# Surrogate-model predictions for real and hypothetical materials

[ML-DFT-r2SCAN] amorphous SiO2–HfO2 dielectric stack incorporating a layer of Ge–Bi–O with cation fractions of 50% Ge and 50% Bi (remark: a learned potential made the glass; this method failed a lab check; the HfO2 is largely crystalline): threshold voltage shift ΔVth = -0.491 V
[ML-DFT-r2SCAN] KNaMg2H6 (R32): rigidity modulus = 27.2 GPa